crystal & method & remark & EWF [eV] \\
\hline
Mg$_3$Lu electrode on HfO$_2$ & ML-DFT (r2SCAN) & a learned potential made the glass; this method failed a lab check & 3.26 \\
crystalline Ga$_3$Hf electrode on ZrO$_2$ & ML-DFT (r2SCAN) & a learned potential made the glass; this method failed a lab check & 3.82 \\
crystalline Hf$_3$TiC$_4$ electrode on HfO$_2$ & ML-DFT (r2SCAN) & a learned potential made the glass; this method failed a lab check & 4.68 \\
La$_3$Ti electrode on HfO$_2$ & ML-DFT (r2SCAN) & a learned potential made the glass; this method failed a lab check & 3.30 \\
crystalline RuV electrode on ZrO$_2$ & ML-DFT (r2SCAN) & a learned potential made the glass; this method failed a lab check & 4.05 \\
Mo$_3$V electrode on ZrO$_2$, with 7 O/nm² at the interface & ML-DFT (r2SCAN) & a learned potential made the glass; this method failed a lab check & 4.30 \\
AuBe electrode on Al$_2$O$_3$ & ML-DFT (r2SCAN) & a learned potential made the glass; this method failed a lab check & 4.06 \\
crystalline Hf3ZrN4 on amorphous SiO2 & ML-DFT (r2SCAN) & a learned potential made the glass; this method failed a lab check & 4.66 \\